Rough figures, taken from calculations and perturbed at random

| Crystal | Symmetry | System | Theory | Remark | Result |
|---|---|---|---|---|---|
| monoclinic HfO2 | P21/c | vacancy-S pair (V_O–S_O) | approximate HSE06 | S_O–v_O(+8) is lower with its parts further apart; S_O–v_O(+8) has rearranged away from the named sites; S_O–v_O(+8) may not be converged; S_O–v_O(+6) is lower with its parts further apart; S_O–v_O(+6) has rearranged away from the named sites; S_O–v_O(+6) may not be converged; the host may rearrange around S_O–v_O(+6); the host may rearrange around S_O–v_O(+8); a level of S_O–v_O may be missing | (+8/+6) level relative to the valence band maximum 0.53 eV |
| SiC | P63mc | Na migration by the interstitial mechanism, 4H, charge +1 | approximate HSE06 | - | ΔEm for migration in the (0 0 1) plane 2.95 eV |
| low quartz (SiO2) | - | H-Mg pair (H_i–Mg_Si) | approximate HSE06 | the host may rearrange around Mg_Si–H_i(+1) | (+1/0) level relative to the valence band maximum 1.67 eV |
| InGaZnO4 | P2/m | F-F pair (F_i–F_O), atomically ordered alloy | approximate HSE06 | - | (+1/0) level relative to the valence band maximum 0.49 eV |